Surrogate-model predictions

ML-predicted hybrid DFT (HSE06) predicts that the C self-interstitial complexed with an interstitial F atom in cubic diamond (C) has an Eb (n-type limit, EF = Ec, positive = bound) of 0.66 eV.
ML-predicted hybrid DFT (HSE06) predicts that Cd on Hf's site next to P on Hf's site in HfO2 (space group Pca21) has an Eb (n-type limit, EF = Ec, positive = bound) of -0.35 eV.
estimated hybrid DFT (HSE06) predicts that Nb on Ga's site next to interstitial O in wurtzite GaN (space group P63mc) has an Eb (neutral pair from neutral constituents, positive = bound) of 2.01 eV.
ML-hybrid DFT (HSE06) predicts that W on Zr's site next to interstitial F in monoclinic ZrO2 (space group P21/c) has an Eb (W_Zr^{0} + F_i^{-1} → (W_Zr-F_i)^{-1}, positive = bound) of 0.09 eV.
ML-predicted hybrid DFT (HSE06) gives a Ga substitutional on Si complexed with a vanadium substitutional on Si in 4H-SiC (space group P6_3mc, No. 186) an Eb (Ga_Si^{-1} + vanadium_Si^{+1} → (Ga_Si-vanadium_Si)^{0}, positive = bound) of 0.61 eV.